Estimated by a model fitted to DFT

| Formula | Functional | Remark | Result |
|---|---|---|---|
| bcc Na(110)/orthorhombic TiSi(210) | ML-predicted r²SCAN+rVV10 | - | work per unit area to separate the interface into two free surfaces 1.08 J/m2 |
| tetragonal CdSnP$_2$(101)/zinc-blende ZnTe(110) | ML-predicted r²SCAN+rVV10 | - | work per unit area to separate the interface into two free surfaces 0.63 J/m2 |
| Bi(0001) on Ni2Si(101) (Co2Si structure) | ML-predicted r²SCAN+rVV10 | this method has passed no lab check, and failed one on pairs that react | reversible work per unit area to separate the interface into two free surfaces 1.48 J/m2 |
| orthorhombic Rh$_2$O$_3$(100)/scheelite-type CaZnF$_4$(001) | ML-predicted r²SCAN+rVV10 | - | work per unit area to separate the interface into two free surfaces 1.69 J/m2 |
| Pm-3m NdCd(100) on P4/nmm SrHCl(001) | ML-predicted r²SCAN+rVV10 | this method failed a lab check: work of separation | work per unit area to separate the interface into two free surfaces 0.44 J/m2 |
| tetragonal PtS(101)/cubic RbAu(110) | ML-predicted r²SCAN+rVV10 | - | work per unit area to separate the interface into two free surfaces 1.02 J/m2 |
| cubic LuRh$_2$(100)/hexagonal MnAs(10$\bar{1}$0) | ML-predicted r²SCAN+rVV10 | - | work per unit area to separate the interface into two free surfaces 2.7 J/m2 |
| fcc Au(110)/cubic ScPt(111) | ML-predicted r²SCAN+rVV10 | - | work per unit area to separate the interface into two free surfaces 3.44 J/m2 |
| orthorhombic BaCl$_2$(001)/orthorhombic BaSi$_2$O$_5$(100) | ML-predicted r²SCAN+rVV10 | - | work per unit area to separate the interface into two free surfaces 0.81 J/m2 |
| Cd(0001) in contact with HfN(001) | ML-predicted r²SCAN+rVV10 | this method has passed no lab check, and failed one on pairs that react | reversible work per unit area to separate the interface into two free surfaces 1.62 J/m2 |
| P63/mmc Ti(10-10) on P21/c Pt5Se4(001) | ML-predicted r²SCAN+rVV10 | - | work per unit area to separate the interface into two free surfaces 3.65 J/m2 |
| orthorhombic LaInO$_3$(100)/cubic PbS(110) | ML-predicted r²SCAN+rVV10 | - | work per unit area to separate the interface into two free surfaces 0.99 J/m2 |